{"formula": "amorphous Y₂O₃-La₂O₃ (molar ratio 55:45)", "xc": "ML-r²SCAN with HSE06's shift", "remark": "a learned potential made the glass; this method failed a lab check", "estimated E_Tauc [eV]": 5.07}
{"formula": "amorphous Sb₄₆Ge₂₈Te₂₆", "xc": "ML-r²SCAN with HSE06's shift", "remark": "a learned potential made the glass; this method failed a lab check", "estimated E_Tauc [eV]": 0.27}